amorphous Sb17Ge8Se63S12
functional: an ML model of a learned potential
mass density ρ_m: 4.40 g/cc

glassy Si<sub>34.3</sub>Sc<sub>2.6</sub>O<sub>44.2</sub>N<sub>18.9</sub>
functional: an ML model of a learned potential
mass density ρ_m: 2.60 g/cc

Ge37Te16Se47 glass (at.%)
functional: an ML model of a learned potential
mass density ρ_m: 4.52 g/cc

amorphous Al38Si30Sr24Ta8 oxide
functional: an ML model of a learned potential
mass density ρ_m: 3.57 g/cc

Ge15Sb65Te20 glass (at.%)
functional: an ML model of a learned potential
mass density ρ_m: 5.90 g/cc

Si14As8S78 glass (at.%)
functional: an ML model of a learned potential
mass density ρ_m: 1.98 g/cc

(MgO)0.573(Al2O3)0.22(SiO2)0.207 glass
functional: an ML model of a learned potential
mass density ρ_m: 2.80 g/cc

Ge27Sb10S63 glass (at.%)
functional: an ML model of a learned potential
mass density ρ_m: 3.01 g/cc

Se80Sb20 glass
functional: an ML model of a learned potential
mass density ρ_m: 4.77 g/cc

Ga31Si12Se18S39 glass (at.%)
functional: an ML model of a learned potential
mass density ρ_m: 3.31 g/cc

Ge39Si6Se55 glass (at.%)
functional: an ML model of a learned potential
mass density ρ_m: 4.39 g/cc

Ge15As44S41 glass (at.%)
functional: an ML model of a learned potential
mass density ρ_m: 3.44 g/cc

amorphous Si84Al16 oxide
functional: an ML model of a learned potential
mass density ρ_m: 2.24 g/cc

(SiO2)0.754(Al2O3)0.143(SrO)0.103 glass
functional: an ML model of a learned potential
mass density ρ_m: 2.52 g/cc

amorphous Ge31Si13Te56
functional: an ML model of a learned potential
mass density ρ_m: 4.93 g/cc

amorphous Ge39La34Mn27 oxynitride with 20% N
functional: an ML model of a learned potential
mass density ρ_m: 4.90 g/cc

amorphous Si68Sc20Y12 oxynitride with 6% N
functional: an ML model of a learned potential
mass density ρ_m: 2.90 g/cc

Ge54Si8Te19Se19 glass (at.%)
functional: an ML model of a learned potential
mass density ρ_m: 4.75 g/cc

Si0.53Ta0.47O1.39N0.57 glass
functional: an ML model of a learned potential
mass density ρ_m: 5.00 g/cc

Ge25Se56S19 glass (at.%)
functional: an ML model of a learned potential
mass density ρ_m: 3.52 g/cc

(TeO2)0.876(Al2O3)0.124 glass
functional: an ML model of a learned potential
mass density ρ_m: 4.37 g/cc

(SiO2)0.817(Ta2O5)0.136(La2O3)0.047 glass
functional: an ML model of a learned potential
mass density ρ_m: 3.65 g/cc

amorphous As45Ta35Mg20 oxide
functional: an ML model of a learned potential
mass density ρ_m: 5.01 g/cc

Si12As8Sb15Se65 glass (at.%)
functional: an ML model of a learned potential
mass density ρ_m: 4.19 g/cc